{"formula": "PS4V", "sg": "Pmmn", "case": "at 300 K", "xc": "ML-r2SCAN+U", "polycrystalline lattice thermal conductivity (100 nm grain size) [W m-1 K-1]": 4.9}
{"formula": "barium vanadium nitride Ba3VN3", "sg": "Cmcm", "case": "at 300 K", "xc": "ML-r²SCAN", "polycrystalline lattice thermal conductivity (100 nm grain size) [W m-1 K-1]": 1.40}
{"formula": "Ag2MgSiTe4", "sg": "P-1", "case": "at 300 K", "xc": "ML-r2SCAN+rVV10", "polycrystalline lattice thermal conductivity (100 nm grain size) [W m-1 K-1]": 0.51}
{"formula": "Sr2MnZrO6", "sg": "Fm-3m", "case": "at 300 K", "xc": "ML-r2SCAN+U", "polycrystalline lattice thermal conductivity (100 nm grain size) [W m-1 K-1]": 6.1}
{"formula": "SeO3", "sg": "Pbcm", "case": "at 300 K", "xc": "ML-r²SCAN", "polycrystalline lattice thermal conductivity (100 nm grain size) [W m-1 K-1]": 5.4}
{"formula": "O6SbScSr2", "sg": "Fm-3m", "case": "at 300 K", "xc": "ML-r²SCAN", "polycrystalline lattice thermal conductivity (100 nm grain size) [W m-1 K-1]": 3.56}
{"formula": "Fr2I6O18Sn", "sg": "R-3", "case": "at 300 K", "xc": "ML-r²SCAN", "polycrystalline lattice thermal conductivity (100 nm grain size) [W m-1 K-1]": 0.89}
{"formula": "PtSe2", "sg": "P-3m1", "case": "at 300 K", "xc": "ML-r2SCAN+rVV10", "polycrystalline lattice thermal conductivity (100 nm grain size) [W m-1 K-1]": 17.7}